# Predictions of a model fitted to DFT

Pt(001) on NbN(110) (rock salt structure) was studied in ML-r2SCAN+rVV10 (remark: this method failed a lab check), where its reversible work per unit area to separate the interface into two free surfaces equals 4.09 J m-2.